Estimates for ideal, clean interfaces

Crystal & Functional & Remark & Work of separation [J/m²] \\
\hline
Mg (0001)/Nb₂GaC (0001) junction & ML-r2SCAN+rVV10 & - & 3.3 \\
Li (100)/ScTaO₄ (010) junction & ML-r2SCAN+rVV10 & this method failed a lab check: work of separation & 1.2 \\
P-3m1 SiTe2(10-10) on I41md NbP(103) & ML-r2SCAN+rVV10 & - & 1.1 \\
ScGe₂ (010)/Ag (111) junction & ML-r2SCAN+rVV10 & - & 1.9 \\
Pnma NiSi(001) on Pnnm CuSe2(001) & ML-r2SCAN+rVV10 & - & 1.6 \\
RuTe₂ (110)/Th₂N₂Te (103) junction & ML-r2SCAN+rVV10 & - & 0.8 \\
Y₂BiO₂ (001)/ZrTe (101̄0) junction & ML-r2SCAN+rVV10 & - & 2.2 \\
C2/m CuAl(10-1) on P63/mmc MnTe(10-10) & ML-r2SCAN+rVV10 & this method failed a lab check: work of separation & 1.1 \\
TaNi₂ (110)/Hf₅Ge₃ (101̄1) junction & ML-r2SCAN+rVV10 & - & 3.7 \\
cubic ZnS (110)/Cs₂S₃ (010) junction & ML-r2SCAN+rVV10 & - & 0.2 \\
P4/mmm Ba2Nb5O9(001) on Fd-3m ZnAl2O4(100) & ML-r2SCAN+rVV10 & this method failed a lab check: work of separation & 2.2 \\
I4/mcm Zr2Si(101) on Fm-3m MgSe(100) & ML-r2SCAN+rVV10 & this method failed a lab check: work of separation & 1.2 \\
TiSi₂ (010) [Cmcm]/Co₂Si (101) junction & ML-r2SCAN+rVV10 & - & 4.6 \\
TaTe₄ (100)/RuGe (100) junction & ML-r2SCAN+rVV10 & this method failed a lab check: work of separation & 1.3 \\
Ac (111)/CaAgAs (0001) junction & ML-r2SCAN+rVV10 & this method failed a lab check: work of separation & 1 \\
Cu₃Au (111)/BaMg₂Sb₂ (0001) junction & ML-r2SCAN+rVV10 & this method failed a lab check: work of separation & 1.5 \\
Nd₂O₂Se (011̄1)/ZnSiN₂ (100) junction & ML-r2SCAN+rVV10 & - & 1.5 \\
P6/mmm HfB2(10-11) on Ccce AuSn4(001) & ML-r2SCAN+rVV10 & - & 1.7 \\
Ti₂InN (0001)/CsCl (100) junction & ML-r2SCAN+rVV10 & this method failed a lab check: work of separation & 0.9 \\
Nb (110)/BaNbO₃ (100) junction & ML-r2SCAN+rVV10 & - & 2.8 \\
Os(0001) on Si-ended V3Si(111) (A15 structure) & ML-r2SCAN+rVV10 & this method has passed no lab check, and failed one on pairs that react & 4.8 \\
Mg (0001) on top of LiYF₄ (101) & ML-r2SCAN+rVV10 & this method failed a lab check: a work of adhesion's change between two substrates & 0.4 \\
CuGaTe₂ (110)/Si₂CN₄ (100) junction & ML-r2SCAN+rVV10 & - & 0.6 \\
CoSi (110)/K₃Bi (0001) junction & ML-r2SCAN+rVV10 & this method failed a lab check: work of separation & 0.9 \\
PtSn (101̄0)/Ba₂Nb₅O₉ (001) junction & ML-r2SCAN+rVV10 & - & 1.3 \\
Bi(0001) on Ti-ended Ti3AlC2(0001) (312 MAX structure) & ML-r2SCAN+rVV10 & this method has passed no lab check, and failed one on pairs that react & 2.2 \\
P42/nmc Nb4O5(100) on P63/mmc Co(0001) & ML-r2SCAN+rVV10 & - & 3.3 \\
LiZnN (100)/AlAs (110) junction & ML-r2SCAN+rVV10 & - & 0.7 \\
C2/m Ni3Sn4(100) on R-3m Bi(01-12) & ML-r2SCAN+rVV10 & - & 1.6 \\
FePt (001)/Sm (0001) junction & ML-r2SCAN+rVV10 & - & 4 \\
Mg₄Nb₂O₉ (0001)/BiOF (001) junction & ML-r2SCAN+rVV10 & - & 0.8 \\
Os (101̄0)/Ni₃Ge (111) junction & ML-r2SCAN+rVV10 & - & 4.8 \\